{"formula": "orthorhombic Ti3Se3N2(010)", "sg": "Cmcm", "xc": "ML-r2SCAN meta-GGA", "estimated band gap energy at the crystal face [eV]": 0.20}
{"formula": "Rb3P6N11", "sg": "P4132", "xc": "ML-r2SCAN meta-GGA", "phonon free energy Fph(298 K) [meV atom⁻¹]": 78}